Machine-learning estimates, not calculations

crystal & symmetry & system & method & remark & result \\
\hline
wurtzite AlN & P63mc & Nb on Al's site next to interstitial Fe & surrogate HSE06 & shallow levels aren't counted & donor ionization energy (+1/0) 1.86 eV \\
c-In$_2$O$_3$ & - & interstitial fluorine atom adjacent to an oxygen-site vacancy & ML-estimated HSE06 & shallow levels aren't counted & E$_{CBM}$ - E(+2/+1) 2.45 eV \\
4H-SiC & P63mc & Be on Si's site next to Lu on C's site & estimated HSE06 & shallow levels aren't counted & E$_{CBM}$ - E(0/-1) 1.45 eV \\